# A fitted model's guesses for known or invented materials (not calculations)

| crystal | method | remark | estimated Tauc gap [eV] |
|---|---|---|---|
| amorphous silicon aluminum oxynitride (Al/(Si+Al) = 0.32, N/(N+O) = 0.5) | ML-r²SCAN with HSE06's shift | a learned potential made the glass; this method failed a lab check | 5.16 |
| a-Zr$_{0.53}$Pb$_{0.26}$Hf$_{0.16}$Si$_{0.05}$O$_{1.74}$ | ML-r²SCAN with HSE06's shift | a learned potential made the glass; this method failed a lab check | 3.89 |
| amorphous Zr15Se55O30 | ML-r²SCAN with HSE06's shift | a learned potential made the glass; this method failed a lab check | 2.20 |
| a-Ge$_{0.51}$Ti$_{0.27}$Al$_{0.22}$O$_{1.89}$ | ML-r²SCAN with HSE06's shift | a learned potential made the glass; this method failed a lab check | 4.56 |
| a-Sb$_{0.14}$Te$_{0.27}$Se$_{0.59}$ | ML-r²SCAN with HSE06's shift | a learned potential made the glass; this method failed a lab check | 0.86 |
| a-Al$_{0.46}$Ba$_{0.27}$Si$_{0.27}$O$_{1.5}$ | ML-r²SCAN with HSE06's shift | a learned potential made the glass; this method failed a lab check | 5.88 |
| a-Ti$_{0.45}$B$_{0.41}$In$_{0.14}$O$_{1.72}$ | ML-r²SCAN with HSE06's shift | a learned potential made the glass; this method failed a lab check | 4.17 |
| amorphous Ta78Fe22 oxide | ML-r²SCAN with HSE06's shift | a learned potential made the glass; this method failed a lab check | 4.45 |
| a-Si0.67B0.15Al0.14Ca0.04O1.815 | ML-r²SCAN with HSE06's shift | a learned potential made the glass; this method failed a lab check | 7.32 |
| amorphous La60Ti25B15 oxide | ML-r²SCAN with HSE06's shift | a learned potential made the glass; this method failed a lab check | 4.69 |
| a-Ga$_{0.2}$Te$_{0.42}$Se$_{0.38}$ | ML-r²SCAN with HSE06's shift | a learned potential made the glass; this method failed a lab check | 0.78 |
| a-Si$_{0.62}$Na$_{0.33}$Mg$_{0.05}$O$_{1.45}$ | ML-r²SCAN with HSE06's shift | a learned potential made the glass; this method failed a lab check | 5.83 |
| a-Sb$_{0.2}$P$_{0.4}$Te$_{0.28}$Se$_{0.12}$ | ML-r²SCAN with HSE06's shift | a learned potential made the glass; this method failed a lab check | 0.67 |
| a-Ge$_{0.38}$Sb$_{0.22}$Te$_{0.35}$Se$_{0.05}$ | ML-r²SCAN with HSE06's shift | a learned potential made the glass; this method failed a lab check | 0.37 |
| a-Co$_{0.09}$Ge$_{0.59}$Se$_{0.32}$ | ML-r²SCAN with HSE06's shift | a learned potential made the glass; this method failed a lab check | 0.70 |
| a-La$_{0.55}$Nb$_{0.45}$O$_{1.95}$ | ML-r²SCAN with HSE06's shift | a learned potential made the glass; this method failed a lab check | 4.68 |
| amorphous Ge38Sb18S37Se7 | ML-r²SCAN with HSE06's shift | a learned potential made the glass; this method failed a lab check | 0.73 |
| a-Mo$_{0.24}$Se$_{0.76}$ | ML-r²SCAN with HSE06's shift | a learned potential made the glass; this method failed a lab check | 1.65 |
| amorphous silicon calcium oxynitride (Ca/(Si+Ca) = 0.06, N/(N+O) = 0.48) | ML-r²SCAN with HSE06's shift | a learned potential made the glass; this method failed a lab check | 5.14 |
| a-Ge$_{0.11}$As$_{0.15}$Sb$_{0.04}$Te$_{0.7}$ | ML-r²SCAN with HSE06's shift | a learned potential made the glass; this method failed a lab check | 0.62 |
| a-Ti$_{0.6}$Y$_{0.22}$Te$_{0.18}$O$_{1.89}$ | ML-r²SCAN with HSE06's shift | a learned potential made the glass; this method failed a lab check | 3.89 |
| amorphous Si66B24W10 oxide | ML-r²SCAN with HSE06's shift | a learned potential made the glass; this method failed a lab check | 5.26 |
| amorphous Si82Mg18 oxynitride with 25% N | ML-r²SCAN with HSE06's shift | a learned potential made the glass; this method failed a lab check | 5.63 |
| a-Si$_{0.64}$Zn$_{0.28}$B$_{0.08}$O$_{1.68}$ | ML-r²SCAN with HSE06's shift | a learned potential made the glass; this method failed a lab check | 4.87 |
| amorphous Ta65Zr23Ti12 oxide | ML-r²SCAN with HSE06's shift | a learned potential made the glass; this method failed a lab check | 4.52 |
| a-In$_{0.47}$W$_{0.26}$Al$_{0.16}$La$_{0.11}$O$_{1.89}$ | ML-r²SCAN with HSE06's shift | a learned potential made the glass; this method failed a lab check | 3.98 |
| amorphous Ti78Ge12Sc10 oxide | ML-r²SCAN with HSE06's shift | a learned potential made the glass; this method failed a lab check | 4.11 |
| amorphous HfO2-GeO2 (molar ratio 93:7) | ML-r²SCAN with HSE06's shift | a learned potential made the glass; this method failed a lab check | 5.39 |
| a-Ta$_{0.48}$Hf$_{0.37}$Nb$_{0.09}$Mg$_{0.06}$O$_{2.23}$ | ML-r²SCAN with HSE06's shift | a learned potential made the glass; this method failed a lab check | 4.61 |
| amorphous Nb41Ti33Ni19Si7 oxide | ML-r²SCAN with HSE06's shift | a learned potential made the glass; this method failed a lab check | 4.09 |
| amorphous Si84Zr16 oxide | ML-r²SCAN with HSE06's shift | a learned potential made the glass; this method failed a lab check | 6.11 |
| amorphous Ge7Te50Se43 | ML-r²SCAN with HSE06's shift | a learned potential made the glass; this method failed a lab check | 0.78 |